Cu4NiP2 [P4/mmm], (101) face by ML-r2SCAN → surface energy 0.88 J/m²
a-HfO2 with a crystalline Ta3W metal gate by ML-r2SCAN (remark: a learned potential made the glass; this method failed a lab check) → effective work function 3.79 eV
Tb on InP(001) by ML-r2SCAN → interface energy -3.55 J/m²
HfMgNY2 [P4/mmm] by ML-r2SCAN → estimated band gap 0.00 eV
glassy 89.5TiO2-6.6Ta2O5-3.9Al2O3 (mol%) by ML-r2SCAN (remark: a learned potential made the glass) → static dielectric constant 27.6
α-silicon nitride-type Si3N4(10−10)/Cd(0001) interface by ML-r2SCAN+rVV10 with HSE06 band edges → electron barrier 3.93 eV
C [Fd-3m], P_C by an ML model of the study of a defect (r2SCAN, against HSE06's band edges) (remark: further charges may be stable) → defect's formation energy in mid-gap, under the growth that favours it 4.98 eV
Zr2Pd2In [P42/mnm] by ML-r2SCAN → shear modulus 51 GPa
La4CO3 [P2/c] by ML-r2SCAN → estimated band gap 0.00 eV
Mn15Ni2Te4 [R3c] by ML-r2SCAN → bulk modulus 60 GPa
cubic NaBr(110)/monoclinic Cu2SnS3(010) heterointerface by ML-r2SCAN+rVV10 with HSE06 band edges → valence offset (film less substrate) -2.41 eV
defect chalcopyrite Al2Te4Zn, Va_Al, in the growth environment that most promotes this defect by ML-r2SCAN+rVV10 with HSE06 band edges (remark: further charges may be stable) → formation energy with Fermi level in mid gap 1.53 eV
Ta6CS2 [C2/m], neutral Ta vacancy, Ta-rich by ML-r2SCAN → formation energy 2.10 eV
CFK3O3 [R-3c], H_i, in the growth environment that most promotes this defect by ML-r2SCAN with HSE06 band edges (remark: further charges may be stable) → formation energy with Fermi level in mid gap 1.83 eV
MoO6Sc2 [P2/c], 300 K by ML-r2SCAN → isotopically pure lattice thermal conductivity 4.6 W/(m K)
AuGe4Ni3 [Pm] by ML-r2SCAN → formation energy -0.16 eV per atom
B2C2Mg [P-31m], (10-12) face by ML-r2SCAN → surface energy 1.78 J/m²
SiO2/HfO2 (amorphous, oxide dipole layer with P/Mo = 75/25) by ML-r2SCAN (remark: a learned potential made the glass; this method failed a lab check; the HfO2 is largely crystalline) → threshold shift -0.457 V
Ag2HgNb2S2Se5Si [Pnma] by ML-PBEsol → formation energy -0.54 eV per atom
AgAuCa4P2 [P-4] by ML-r2SCAN → static dielectric constant 23.9
C2N3Sc [Immm] by ML-r2SCAN, quasi-harmonic to first order → mean linear thermal expansion at 300 K by r2SCAN 6.3 10⁻⁶/K
glassy 81.5SiO2-8.7Sc2O3-9.8ZrO2 (mol%) by ML-r2SCAN with HSE06's shift (remark: a learned potential made the glass; this method failed a lab check) → estimated Tauc gap 6.05 eV
a-Pr0.5La0.5O0.91N0.39 on GaN by ML-r2SCAN with hybrid band edges (remark: a learned potential made the glass; this method failed a lab check; 4f levels left out) → electron barrier 0.49 eV
LiNa3O7P2 [C2221], O_i by ML-r2SCAN with HSE06 band edges (remark: further charges may be stable) → transition level above valence band (0/-1) 3.12 eV
monoclinic Ag2SiS3(001) covered by hexagonal Ti2GaC(0001) by ML-r2SCAN+rVV10 with HSE06 band edges (remark: this method failed a lab check) → electron barrier 0.68 eV
MoReZr3 [R-3m] by ML-r2SCAN → shear modulus 48.5 GPa
glassy Si14Ge57Te29 by ML-HSE06 (remark: a learned potential made the glass) → estimated gap without tail states 1.41 eV
C18H12N2NiS2 [P21/c] by ML-r2SCAN+rVV10 → hole mass 6.9 m_e
glassy Hf0.88Si0.12O0.979N0.68 by ML-r2SCAN (remark: a learned potential made the glass) → static dielectric constant 21.6
InOF [P21/c] by ML-r2SCAN+U → mean electron effective mass 0.29 electron masses
a-Al2O3 with a Sb3Ba metal gate by ML-r2SCAN (remark: a learned potential made the glass; this method failed a lab check) → effective work function 3.58 eV
AgAs2InK2 [Cmce], Va_K by ML-HSE06 (remark: further charges may be stable) → transition level above valence band (0/-1) 0.01 eV